Estimates for ideal, clean interfaces

a Zr₂Ni (110) [I4/mcm]/vanadium dihydride (111) [Fm-3m] stack was studied in ML-estimated r²SCAN+rVV10, where its ideal work of separation equals 3.1 J/m2. Within ML-estimated r²SCAN+rVV10, Fm-3m La(111) on Pna21 CdP2(100) (remark: this method failed a lab check: work of separation) is found to have an ideal work of separation of 1.7 J/m2.